Estimates from a network trained on simulations for real and hypothetical materials (not first-principles results):

When As26Ge11Se19Te44 glass is calculated with ML-r2SCAN+D3 (remark: a learned potential made the glass), the estimated gap without tail states is 1.17 eV. We ran ML-DFT (r2SCAN) on Si0.86Ta0.1La0.04O2.03 glass (remark: a learned potential made the glass) and found that its estimated gap with tail states is 4.44 eV. When amorphous Ge16Te44Se40 is calculated with ML-hybrid DFT (HSE06) (remark: a learned potential made the glass), the estimated gap without tail states is 1.64 eV. When As20Si17Te63 glass is calculated with ML-hybrid DFT (HSE06) (remark: a learned potential made the glass), the estimated gap without tail states is 1.53 eV. We ran ML-hybrid DFT (HSE06) on amorphous Si88Y12 oxide (remark: a learned potential made the glass) and found that its estimated gap with tail states is 6.11 eV. When amorphous As8Se92 is calculated with ML-hybrid DFT (HSE06) (remark: a learned potential made the glass), the estimated gap without tail states is 2.19 eV. We ran ML-hybrid DFT (HSE06) on amorphous Si67Sc33 oxide (remark: a learned potential made the glass) and found that its estimated gap with tail states is 5.62 eV. We ran ML-DFT (r2SCAN) on Al0.69Si0.14Ta0.09Ti0.08O1.7 glass (remark: a learned potential made the glass) and found that its estimated gap with tail states is 3.32 eV. When Mg0.63Al0.27Si0.1O1.235 glass is calculated with ML-hybrid DFT (HSE06) (remark: a learned potential made the glass), the estimated gap with tail states is 4.73 eV. When Si0.52Al0.39Ta0.09O1.85 glass is calculated with ML-hybrid DFT (HSE06) (remark: a learned potential made the glass), the estimated gap with tail states is 5.32 eV. We ran ML-hybrid DFT (HSE06) on amorphous Si63Al30La7 oxide (remark: a learned potential made the glass) and found that its estimated gap with tail states is 5.70 eV. We ran ML-DFT (r2SCAN) on Sr0.42Si0.32Sc0.26O1.45 glass (remark: a learned potential made the glass) and found that its estimated gap with tail states is 4.19 eV. When amorphous S63Al21Mg16 oxynitride with 36% N is calculated with ML-DFT (r2SCAN) (remark: a learned potential made the glass), the estimated gap with tail states is 3.15 eV. When Ga0.62Sc0.38OxNy glass (N/(N+O) = 0.35) is calculated with ML-hybrid DFT (HSE06) (remark: a learned potential made the glass), the estimated gap with tail states is 3.45 eV. We ran ML-r2SCAN+D3 on amorphous Sb18Se33S49 (remark: a learned potential made the glass) and found that its estimated gap without tail states is 1.36 eV. We ran ML-hybrid DFT (HSE06) on As81Sb19 glass (remark: a learned potential made the glass) and found that its estimated gap without tail states is 1.48 eV. We ran ML-hybrid DFT (HSE06) on amorphous Sb oxynitride with 40% N (remark: a learned potential made the glass) and found that its estimated gap with tail states is 2.46 eV. When amorphous Ga20Ge6Se61Te13 is calculated with ML-r2SCAN+D3 (remark: a learned potential made the glass), the estimated gap without tail states is 1.32 eV. We ran ML-hybrid DFT (HSE06) on amorphous Mg47Sr27Si26 oxide (remark: a learned potential made the glass) and found that its estimated gap with tail states is 4.94 eV. When Ga6Ge35S45Se6Si8 glass is calculated with ML-r2SCAN+D3 (remark: a learned potential made the glass), the estimated gap without tail states is 1.77 eV. When As19Ga21Te60 glass is calculated with ML-hybrid DFT (HSE06) (remark: a learned potential made the glass), the estimated gap without tail states is 1.42 eV. When As67Se28Te5 glass is calculated with ML-r2SCAN+D3 (remark: a learned potential made the glass), the estimated gap without tail states is 1.39 eV. We ran ML-DFT (r2SCAN) on amorphous Al47Sc28As25 oxynitride with 21% N (remark: a learned potential made the glass) and found that its estimated gap with tail states is 3.06 eV. When Si18Te82 glass is calculated with ML-r2SCAN+D3 (remark: a learned potential made the glass), the estimated gap without tail states is 1.08 eV. We ran ML-DFT (r2SCAN) on Si0.52La0.37Sr0.11O1.705 glass (remark: a learned potential made the glass) and found that its estimated gap with tail states is 4.51 eV. We ran ML-hybrid DFT (HSE06) on As7S57Sb21Si11Te4 glass (remark: a learned potential made the glass) and found that its estimated gap without tail states is 2.51 eV. We ran ML-DFT (r2SCAN) on Ta0.57Ga0.43O2.07 glass (remark: a learned potential made the glass) and found that its estimated gap with tail states is 3.72 eV. When Mg0.45Si0.3La0.25OxNy glass (N/(N+O) = 0.26) is calculated with ML-hybrid DFT (HSE06) (remark: a learned potential made the glass), the estimated gap with tail states is 3.86 eV. When amorphous Si48La47Y5 oxide is calculated with ML-DFT (r2SCAN) (remark: a learned potential made the glass), the estimated gap with tail states is 4.54 eV. We ran ML-hybrid DFT (HSE06) on Si0.58Al0.42OxNy glass (N/(N+O) = 0.23) (remark: a learned potential made the glass) and found that its estimated gap with tail states is 4.68 eV. We ran ML-hybrid DFT (HSE06) on As13Ge8Se79 glass (remark: a learned potential made the glass) and found that its estimated gap without tail states is 2.26 eV. When amorphous Al56Ge44 oxynitride with 8% N is calculated with ML-DFT (r2SCAN) (remark: a learned potential made the glass), the estimated gap with tail states is 3.27 eV.